Crystal, Space group, Case, Functional, Remark, Result
Ca2CdHgS4, I-42m, "Fe substituting for Cd, growth conditions giving the lowest defect formation energy", ML-r2SCAN with HSE06 band edges, further charges may be stable, defect formation energy at mid-gap 0.19 eV
Al2CTe, I-42d, Zn interstitial, "an ML model of the study of a defect (r2SCAN, against HSE06's band edges)", further charges may be stable, defect formation energy at mid-gap under the most favorable growth conditions 1.94 eV
BaAcBS4, P21/m, "S on the Ba site, growth conditions giving the lowest defect formation energy", ML-r2SCAN+rVV10 with HSE06 band edges, further charges may be stable, defect formation energy at mid-gap 1.06 eV
MgO2, P-3m1, C substituting for O, "an ML model of the study of a defect (r2SCAN+rVV10, against HSE06's band edges)", further charges may be stable, defect formation energy at mid-gap under the most favorable growth conditions 6.57 eV
WSe2, P63/mmc, "Nb substituting for W, growth conditions giving the lowest defect formation energy", ML-r2SCAN+rVV10 with HSE06 band edges, further charges may be stable, defect formation energy at mid-gap -0.42 eV
Sb2OS2, P-1, "Sn on Sb's site, in the growth that favours it most", ML-r2SCAN+rVV10 with HSE06 band edges, further charges may be stable, defect formation energy at mid-gap 0.95 eV
Ag2CaO2, Pbcn, "Ca on Ag's site, in the growth that favours it most", ML-r2SCAN with HSE06 band edges, further charges may be stable, defect formation energy at mid-gap 1.73 eV
GeSi6C7, R3, Co substituting for C, "an ML model of the study of a defect (r2SCAN, against HSE06's band edges)", further charges may be stable, defect formation energy at mid-gap under the most favorable growth conditions 4.43 eV
KBe4As3, P4/mmm, "As on the K site, growth conditions giving the lowest defect formation energy", ML-r2SCAN with HSE06 band edges, further charges may be stable, defect formation energy at mid-gap 2.14 eV
Ba2ZnN2, I4/mmm, "Se on N's site, in the growth that favours it most", ML-r2SCAN with HSE06 band edges, further charges may be stable, defect formation energy at mid-gap 1.83 eV
Ba3TaF11, Fmmm, "Ba on F's site, in the growth that favours it most", ML-r2SCAN with HSE06 band edges, further charges may be stable, defect formation energy at mid-gap -0.02 eV
Ca3Mg2As2S2, R3m, "Mg on Ca's site, in the growth that favours it most", ML-r2SCAN with HSE06 band edges, further charges may be stable, defect formation energy at mid-gap 0.48 eV
Cu2CdSiTe2Se2, Fmm2, "Mg substituting for Cu, growth conditions giving the lowest defect formation energy", ML-r2SCAN+rVV10 with HSE06 band edges, further charges may be stable, defect formation energy at mid-gap 0.94 eV
LiBe4As3, R3m, "Be on the As site, growth conditions giving the lowest defect formation energy", ML-r2SCAN with HSE06 band edges, further charges may be stable, defect formation energy at mid-gap 2.33 eV
monoclinic BaSi2O5, -, "La substituting for Ba, growth conditions giving the lowest defect formation energy", ML-r2SCAN with HSE06 band edges, further charges may be stable, defect formation energy at mid-gap -0.71 eV
AlRe3O12, R3, "Si substituting for Al, growth conditions giving the lowest defect formation energy", ML-r2SCAN with HSE06 band edges, further charges may be stable, defect formation energy at mid-gap 0.93 eV
MgCdP2S6, C2, S vacancy, "an ML model of the study of a defect (r2SCAN, against HSE06's band edges)", further charges may be stable, defect formation energy at mid-gap under the most favorable growth conditions 0.86 eV
YBe2B4O8(BO3), Pna21, Na interstitial, "an ML model of the study of a defect (r2SCAN, against HSE06's band edges)", further charges may be stable, defect formation energy at mid-gap under the most favorable growth conditions 2.50 eV
Ti2AlCoAs2, Pm, "Al vacancy, growth conditions giving the lowest defect formation energy", ML-r2SCAN with HSE06 band edges, further charges may be stable, defect formation energy at mid-gap 2.19 eV
ZnW2O7, P21, "Li on Zn's site, in the growth that favours it most", ML-r2SCAN with HSE06 band edges, further charges may be stable, defect formation energy at mid-gap 0.71 eV
Sr2Y(CO3)2F3, Pbcn, "Tb substituting for Y, growth conditions giving the lowest defect formation energy", ML-r2SCAN with HSE06 band edges, further charges may be stable, defect formation energy at mid-gap 0.13 eV
Cd2Zn2PS2Br, P2221, "O substituting for Br, growth conditions giving the lowest defect formation energy", ML-r2SCAN with HSE06 band edges, further charges may be stable, defect formation energy at mid-gap 1.40 eV
Sr2Zr3O8, C2/m, "N substituting for O, growth conditions giving the lowest defect formation energy", ML-r2SCAN with HSE06 band edges, further charges may be stable, defect formation energy at mid-gap 1.53 eV
HgB4As4S, I-4, "native As interstitial, growth conditions giving the lowest defect formation energy", ML-r2SCAN with HSE06 band edges, further charges may be stable, defect formation energy at mid-gap 4.98 eV